| Compound | Functional | n-type barrier height [eV] |
|---|---|---|
| Sb(0001) deposited on MgCO3(10−14) | ML-r2SCAN+rVV10 with HSE06 band edges | 3.0 |